Pt5AgZn6 (Cmmm); ML-r2SCAN; percentage of solar radiation absorbed by an opaque slab: 33 %
RbKCl2 (Cmcm); ML-r2SCAN+rVV10; electron DOS mass mde: 0.4 m0